Predictions of a model fitted to DFT for real and hypothetical materials (not first-principles results):

amorphous As$_{43}$Sb$_6$Sn$_{15}$Te$_{36}$ by ML-r2SCAN+rVV10 (remark: a learned potential made the glass) -> Young's modulus 25.7 GPa
amorphous Sb$_{20}$Se$_{63}$Te$_{17}$ by ML-r2SCAN+rVV10 (remark: a learned potential made the glass) -> Young's modulus 18.0 GPa
amorphous 65.3In$_2$O$_3$-23.1ZnO-11.6GeO$_2$ (mol%) by ML-r2SCAN+rVV10 (remark: a learned potential made the glass) -> Young's modulus 105 GPa
Cu$_{37}$B$_{24}$Al$_{19}$Fe$_{20}$ glass by ML-DFT (r2SCAN) (remark: a learned potential made the glass; the modulus is about 15% above a fully relaxed glass's) -> Young's modulus 138 GPa
Fe$_{50}$Zr$_{30}$B$_{20}$ glass by ML-DFT (r2SCAN) (remark: a learned potential made the glass; the modulus is about 15% above a fully relaxed glass's) -> Young's modulus 126 GPa
amorphous 48.4GeO$_2$-46.3SrO-5.3P$_2$O$_5$ (mol%) by ML-r2SCAN+rVV10 (remark: a learned potential made the glass) -> Young's modulus 57 GPa
amorphous 66HfO$_2$-26ZrO$_2$-8SiO$_2$ (mol%) by ML-r2SCAN+rVV10 (remark: a learned potential made the glass) -> Young's modulus 141 GPa
amorphous As$_{34}$Ge$_{11}$Se$_{39}$Sb$_{16}$ by ML-r2SCAN+rVV10 (remark: a learned potential made the glass) -> Young's modulus 21.0 GPa
amorphous Sb$_{37}$Te$_{20}$Se$_{30}$S$_{13}$ by ML-r2SCAN+rVV10 (remark: a learned potential made the glass) -> Young's modulus 20.0 GPa
amorphous La$_{0.78}$Ca$_{0.22}$O$_{0.878}$N$_{0.341}$ by ML-r2SCAN+rVV10 (remark: a learned potential made the glass) -> Young's modulus 66 GPa
Zr$_{59}$Ta$_{41}$ glass by ML-DFT (r2SCAN) (remark: a learned potential made the glass; the modulus is about 15% above a fully relaxed glass's) -> Young's modulus 78 GPa
amorphous Mg$_{26}$Te$_{63}$Se$_{11}$ by ML-r2SCAN+rVV10 (remark: a learned potential made the glass) -> Young's modulus 26.7 GPa
amorphous Si62Fe23Zr15 oxynitride with 68% N by ML-r2SCAN+rVV10 (remark: a learned potential made the glass) -> Young's modulus 164 GPa
amorphous Si$_{14}$S$_{12}$Te$_{46}$Se$_{28}$ by ML-r2SCAN+rVV10 (remark: a learned potential made the glass) -> Young's modulus 15.6 GPa
amorphous 45In$_2$O$_3$-35.1Ga$_2$O$_3$-19.8ZrO$_2$ (mol%) by ML-r2SCAN+rVV10 (remark: a learned potential made the glass) -> Young's modulus 113 GPa
amorphous B$_{0.8}$Ge$_{0.2}$O$_{1.011}$N$_{0.393}$ by ML-r2SCAN+rVV10 (remark: a learned potential made the glass) -> Young's modulus 56 GPa